Within ML-r²SCAN+rVV10, amorphous SiAlOxNy (Si:Al = 89:11, O:N = 77:23) (remark: a learned potential made the glass) is found to have a formation energy per atom (E_form) of -2.46 eV per atom.
amorphous Si0.74Ge0.26O2 was studied in ML-r²SCAN+rVV10 (remark: a learned potential made the glass), where its formation energy per atom (E_form) equals -2.64 eV per atom.
amorphous Ni0.76B0.15P0.09 was studied in ML-r2SCAN (remark: a learned potential made the glass), where its formation energy per atom (E_form) equals -0.18 eV per atom.
amorphous Ge0.09As0.09S0.82 was studied in ML-r²SCAN+rVV10 (remark: a learned potential made the glass), where its formation energy per atom (E_form) equals -0.04 eV per atom.
Within ML-r²SCAN+rVV10, amorphous SiGeOxNy (Si:Ge = 73:27, O:N = 45:55) (remark: a learned potential made the glass) is found to have a formation energy per atom (E_form) of -1.56 eV per atom.
amorphous C80H20 at 2.518 g/cm³ was studied in ML-r²SCAN+rVV10 (remark: a learned potential made the glass), where its formation energy per atom (E_form) equals 0.43 eV per atom.
Within ML-r²SCAN+rVV10, amorphous AlLaZrOxNy (Al:La:Zr = 79:14:7, O:N = 80:20) (remark: a learned potential made the glass) is found to have a formation energy per atom (E_form) of -2.92 eV per atom.
amorphous W0.41Ti0.3Si0.29O2.41 was studied in ML-r²SCAN+rVV10 (remark: a learned potential made the glass), where its formation energy per atom (E_form) equals -2.67 eV per atom.
Within ML-r²SCAN+rVV10, amorphous S92Ge8 oxide (remark: a learned potential made the glass) is found to have a formation energy per atom (E_form) of -1.65 eV per atom.
amorphous La0.56Mg0.44 was studied in ML-r2SCAN (remark: a learned potential made the glass), where its formation energy per atom (E_form) equals 0.02 eV per atom.
amorphous Co0.87Fe0.05P0.08 was studied in ML-r2SCAN (remark: a learned potential made the glass), where its formation energy per atom (E_form) equals 0.02 eV per atom.
Within ML-r²SCAN+rVV10, amorphous Zr70Zn30 oxide (remark: a learned potential made the glass) is found to have a formation energy per atom (E_form) of -3.20 eV per atom.
amorphous Ge0.45As0.22Te0.33 was studied in ML-r²SCAN+rVV10 (remark: a learned potential made the glass), where its formation energy per atom (E_form) equals 0.09 eV per atom.
Within ML-r2SCAN, amorphous Fe0.69Ti0.16Hf0.04B0.11 (remark: a learned potential made the glass) is found to have a formation energy per atom (E_form) of 0.00 eV per atom.
amorphous Sn35Zn29S20Mg16 oxide was studied in ML-r²SCAN+rVV10 (remark: a learned potential made the glass), where its formation energy per atom (E_form) equals -1.98 eV per atom.
amorphous NbSiZrOxNy (Nb:Si:Zr = 53:40:7, O:N = 50:50) was studied in ML-r²SCAN+rVV10 (remark: a learned potential made the glass), where its formation energy per atom (E_form) equals -1.98 eV per atom.
amorphous Ge0.35In0.29Zn0.18Sn0.18O1.675 was studied in ML-r²SCAN+rVV10 (remark: a learned potential made the glass), where its formation energy per atom (E_form) equals -1.73 eV per atom.
amorphous As0.31Te0.44Se0.25 was studied in ML-r²SCAN+rVV10 (remark: a learned potential made the glass), where its formation energy per atom (E_form) equals 0.07 eV per atom.
Within ML-r²SCAN+rVV10, amorphous As0.16Sb0.07Se0.77 (remark: a learned potential made the glass) is found to have a formation energy per atom (E_form) of 0.01 eV per atom.
Within ML-r²SCAN+rVV10, amorphous Ge0.39Te0.11Se0.5 (remark: a learned potential made the glass) is found to have a formation energy per atom (E_form) of -0.13 eV per atom.
amorphous Al80P20 oxynitride with 43% N was studied in ML-r²SCAN+rVV10 (remark: a learned potential made the glass), where its formation energy per atom (E_form) equals -2.24 eV per atom.
amorphous Y0.1C0.81H0.09 (ρ = 2.428 g/cm³) was studied in ML-r²SCAN+rVV10 (remark: a learned potential made the glass), where its formation energy per atom (E_form) equals 0.25 eV per atom.
Within ML-r²SCAN+rVV10, amorphous Zr0.38Si0.25Al0.21La0.16O1.815 (remark: a learned potential made the glass) is found to have a formation energy per atom (E_form) of -3.43 eV per atom.
Within ML-r²SCAN+rVV10, amorphous Si0.45B0.43Al0.12O1.725 (remark: a learned potential made the glass) is found to have a formation energy per atom (E_form) of -2.80 eV per atom.